Surrogate-model predictions

compound & method & remark & result \\
\hline
monoclinic TaSe3(001) deposited on CsCl-type TbZn(110) & ML-predicted r2SCAN+rVV10 & - & ideal work of separation (W_sep) 2.1 J m⁻² \\
α-Pa(110) deposited on hexagonal Hf5Ge3(0001) & ML-predicted r2SCAN+rVV10 & - & ideal work of separation (W_sep) 3.3 J m⁻² \\
cubic Fe(110) deposited on orthorhombic NiSi(011) & ML-predicted r2SCAN+rVV10 & - & ideal work of separation (W_sep) 3.8 J m⁻² \\
AgMg(110) on C(0001) (graphite structure) & ML-predicted r2SCAN+rVV10 & this method failed its lab check & separation work 0.4 J m⁻² \\
trigonal Ta2C(0001) deposited on rhombohedral CsICl2(01-12) & ML-predicted r2SCAN+rVV10 & this method failed a lab check: work of separation & ideal work of separation (W_sep) 2.5 J m⁻² \\
β-Mo2N(001) deposited on bcc Cr(100) & ML-predicted r2SCAN+rVV10 & - & ideal work of separation (W_sep) 4.6 J m⁻² \\
orthorhombic Sr2Nb2O7(010) deposited on cubic GaP(110) & ML-predicted r2SCAN+rVV10 & - & ideal work of separation (W_sep) 0.9 J m⁻² \\
Immm Nb3B4(101) on P-3m1 Sc2C(0001) & ML-predicted r2SCAN+rVV10 & - & ideal work of separation (W_sep) 3.4 J m⁻² \\
hexagonal AgCoO2(0001) deposited on rock-salt KI(110) & ML-predicted r2SCAN+rVV10 & - & ideal work of separation (W_sep) 0.8 J m⁻² \\
tetragonal Ta2B(101) deposited on hcp Er(0001) & ML-predicted r2SCAN+rVV10 & - & ideal work of separation (W_sep) 3.5 J m⁻² \\
CoAl(110)/orthorhombic perovskite-type YAlO3(100) & ML-predicted r2SCAN+rVV10 & this method failed a lab check: a work of adhesion's change between two substrates & separation work 1.5 J m⁻² \\
orthorhombic MoP2(111) deposited on cubic CoSi2(111) & ML-predicted r2SCAN+rVV10 & - & ideal work of separation (W_sep) 2.3 J m⁻² \\
anti-bixbyite Mg3P2(110) deposited on half-Heusler NbFeSb(110) & ML-predicted r2SCAN+rVV10 & - & ideal work of separation (W_sep) 2.2 J m⁻² \\
rhombohedral SrSn2As2(0001) deposited on cubic PbS(111) & ML-predicted r2SCAN+rVV10 & this method failed a lab check: work of separation & ideal work of separation (W_sep) 0.5 J m⁻² \\
Ibam Ba2ZnBi2(011) on P63/mmc CaIn2P2(0001) & ML-predicted r2SCAN+rVV10 & - & ideal work of separation (W_sep) 1.4 J m⁻² \\
tetragonal InGaAs2(001) [zincblende (100)] deposited on tetragonal ThOSe(001) & ML-predicted r2SCAN+rVV10 & - & ideal work of separation (W_sep) 0.7 J m⁻² \\
cubic BaS(100) deposited on trigonal SrZn2P2(10-11) & ML-predicted r2SCAN+rVV10 & - & ideal work of separation (W_sep) 0.5 J m⁻² \\
Fm-3m YH2(110) on P4/nmm ZrSiSe(001) & ML-predicted r2SCAN+rVV10 & - & ideal work of separation (W_sep) 1.3 J m⁻² \\
bcc Nb(110) deposited on monoclinic NbSb2(10-1) & ML-predicted r2SCAN+rVV10 & - & ideal work of separation (W_sep) 2.5 J m⁻² \\
tetragonal BiOCl(001) deposited on cubic LiCl(100) & ML-predicted r2SCAN+rVV10 & - & ideal work of separation (W_sep) 0.2 J m⁻² \\
rock-salt NaH(100) deposited on rhombohedral AlF3(01-12) & ML-predicted r2SCAN+rVV10 & - & ideal work of separation (W_sep) 0.3 J m⁻² \\
L12 ScRh3(111) deposited on L12 NbRh3(111) & ML-predicted r2SCAN+rVV10 & - & ideal work of separation (W_sep) 5.3 J m⁻² \\
trigonal MgO2H2(0001) deposited on cubic InSb(111)A & ML-predicted r2SCAN+rVV10 & - & ideal work of separation (W_sep) 0.3 J m⁻² \\
Fm-3m NaCl(110) on R-3c InF3(01-12) & ML-predicted r2SCAN+rVV10 & - & ideal work of separation (W_sep) 1 J m⁻² \\